Estimates from a network trained on simulations for known or invented materials.

We ran ML-r²SCAN+rVV10 on LiAuIn₂Te₄ (I4̄2m) (remark: without LO-TO splitting) and found that its highest phonon wavenumber at q = 0 (without LO–TO splitting) is 305 cm⁻¹. We ran ML-DD-r²SCANH with spin-orbit coupling on C₁₄H₁₅F₆IrO (P1̄) and found that its predicted VBM–CBM gap is 5.6 eV.